# Neural-network predictions for materials that may not exist

Calculations on SrZnAl3 in Cmcm, no. 63 with ML-DFT (r2SCAN) yield a plasma energy ħω_p of 4.67 eV. With ML-DFT (r2SCAN), we obtain for Ba3AcIr2O9 in C2/c, no. 15 an E_form of -2.29 eV atom⁻¹. With ML-DFT (r2SCAN), we obtain for Mn2Be2SiBMo2 in P21, no. 4 a shear modulus of elasticity of 132 GPa. With ML-DFT (r2SCAN), we obtain for the (100) surface of perovskite-type rubidium tantalate an ionization energy of 4.32 eV. Calculations on bilayer CdMn4N2H4Cl2 with ML-r²SCAN+rVV10 (remark: this method failed a lab check) yield a work of separation of 0.374 J/m2. Calculations on Ge3SbTe6 in P21/m with ML-DFT (r2SCAN) yield a predicted band gap of 0.00 eV. With ML-r²SCAN+rVV10, we obtain for amorphous Zr0.75Y0.25O0.75N0.75 (remark: a learned potential made the glass) a tensile modulus of 136 GPa. Calculations on the Si_Ti + Ti_Si antisite pair in pentatitanium trisilicide (Ti5Si3) in P63/mcm, no. 193 (charge: 0) with ML-DFT (r2SCAN) yield a defect formation energy E_form of a closely spaced antisite pair of 4.32 eV. With ML-r²SCAN+rVV10 with HSE06 band edges, we obtain for single-layer MoSe2/NiSi2(110) (remark: this method failed a lab check) an n-type Schottky barrier of 0.99 eV. Calculations on the junction between K0.5Ag0.5TaO3 and CaZr0.5Ge0.5O3 grown on KTaO3(001) with an ML model of a dielectric-dependent hybrid with spin–orbit coupling (remark: this method failed a lab check) yield an Ec(CaZr0.5Ge0.5O3) - Ec(K0.5Ag0.5TaO3) of 2.23 eV. Calculations on the (110) surface of PaMn4Ag8 in I4/mmm, no. 139 with ML-DFT (r2SCAN) yield a work function Φ of 4.13 eV. Calculations on K3Al3Si2 in Cmcm with ML-DFT (r2SCAN) yield an E_form of -0.08 eV atom⁻¹.